ordered BeGe0.5Si0.5N2 (10-1) surface (P21, monoclinic) by ML-r²SCAN -> surface energy 2.30 J/m²
melt-quenched amorphous Si0.62Al0.32P0.06O1.87 by ML-r2SCAN+rVV10 (remark: a learned potential made the glass) -> formation energy -2.97 eV/atom
ordered KLiTe0.5Se0.5 (P4mm, tetragonal), migration of the Te vacancy, ion charge: 1, path: the easiest by ML-HSE06 on a learned potential's paths -> migration barrier 1.42 eV
ZnCd3SiSb2P6 (P3m1, trigonal) by ML-r²SCAN -> mean linear thermal expansion at 300 K 7.8 ppm/K